Values estimated by a neural network for real and hypothetical materials.

Calculations on Nb5Al (Cmmm) with ML-LDA yield an estimated bandgap energy of 0.00 eV.

Calculations on Ga on P's site in Rb2Zn5P4 (Cmcm) with ML-r²SCAN (remark: further charges may be stable) yield a (0/-1) charge transition level above the VBM of 0.36 eV.

Calculations on non-crystalline Zr0.81Sc0.13La0.06O1.9 with ML-r2SCAN+rVV10 (remark: a learned potential made the glass) yield a formation energy per atom of -3.70 eV per atom.

With ML-r²SCAN, we obtain for non-crystalline Si0.6Ca0.4O1.6 (remark: a learned potential made the glass) a zero-frequency dielectric constant of 7.6.

Calculations on Na2GdYSe4 (R-3m) (temperature: 300) with ML-r²SCAN yield an isotropic average of the lattice thermal conductivity tensor at 300 K without isotopic disorder (phonon Boltzmann equation, r2SCAN meta-GGA) of 3.11 W/m-K.

Calculations on amorphous Nb0.8Si0.2O2.4 on 4H-SiC with ML-r2SCAN with hybrid band edges (remark: a learned potential made the glass; this method failed a lab check) yield a conduction band discontinuity (insulator relative to the semiconductor) of -0.03 eV.

With ML-r2SCAN+rVV10, we obtain for Y11InTe3CS (Fmmm) an elastic shear modulus of 38.9 GPa.

Calculations on migration of the O vacancy in Hf7SnO16 (I-4m2) (ion charge: -2, path: the easiest) with ML-HSE06 on a learned potential's paths yield an E_m of 0.30 eV.